Surrogate-model predictions

P6/mmm HfB2(10-11) on Pmn21 Te2SO7(010) by surrogate r²SCAN+rVV10 (remark: this method failed a lab check: work of separation) => interfacial work of separation 0.85 J/m²